Q: What does ML-r2SCAN with HSE06 band edges give for Ho on Ta's site in Sr2Ta2O7 (space group Cmcm) (remark: further charges may be stable; 4f levels left out)?
A: The transition level above valence band (+1/0) is 0.95 eV.